ML estimates for known or invented materials (not first-principles results).

Ta2RhPtIn2 in I-42d, #122 | ML-DFT (r2SCAN) | maximum longitudinal piezoelectric coefficient e33*: 0.73 C/m²
Zn5TeSe4 in I-4m2, #119 | ML-DFT (r2SCAN) | maximum longitudinal piezoelectric coefficient e33*: 0.02 C/m²
MgTaMoO6 in P42nm | ML-r²SCAN+U and HSE06 | maximum longitudinal piezoelectric coefficient e33*: 0.54 C/m²
BaCu2(BO3)2 in I-42m, #121 | ML-r²SCAN and HSE06 | maximum longitudinal piezoelectric coefficient e33*: 0.04 C/m²
K8Ba7SrC8O24F8 in P-6m2, #187 | ML-DFT (r2SCAN) | maximum longitudinal piezoelectric coefficient e33*: 0.17 C/m²
Na2MgZnP2 in Pna21, #33 | ML-r²SCAN+rVV10 and r²SCAN | maximum longitudinal piezoelectric coefficient e33*: 0.61 C/m²
LiFeSe2 in P-42m | ML-r²SCAN+rVV10 and r²SCAN | maximum longitudinal piezoelectric coefficient e33*: 0.08 C/m²
Lu2In2Te3Se in R3m, #160 | ML-DFT (r2SCAN) | maximum longitudinal piezoelectric coefficient e33*: 0.87 C/m²
ZnGeSb2 in I-42d, #122 | ML-r²SCAN+rVV10 and r²SCAN | maximum longitudinal piezoelectric coefficient e33*: 0.13 C/m²
LuZrSn6O6F16 in Cc, #9 | ML-DFT (r2SCAN) | maximum longitudinal piezoelectric coefficient e33*: 0.38 C/m²
MgZnTe2 in Pmn21, #31 | ML-r²SCAN+rVV10 and r²SCAN | maximum longitudinal piezoelectric coefficient e33*: 0.10 C/m²
SrAg2GeSeS3 in P-6m2, #187 | ML-DFT (r2SCAN) | maximum longitudinal piezoelectric coefficient e33*: 0.29 C/m²
LuBSe3 in Pna21, #33 | ML-DFT (r2SCAN) | maximum longitudinal piezoelectric coefficient e33*: 0.17 C/m²
SrAl2GeS6 in P1, #1 | ML-DFT (r2SCAN) | maximum longitudinal piezoelectric coefficient e33*: 0.70 C/m²
MgRh2F8 in C2 | ML-r²SCAN+U and HSE06 | maximum longitudinal piezoelectric coefficient e33*: 0.26 C/m²
Sn4SiO6 in Cc, #9 | ML-r²SCAN+rVV10 and r²SCAN | maximum longitudinal piezoelectric coefficient e33*: 0.93 C/m²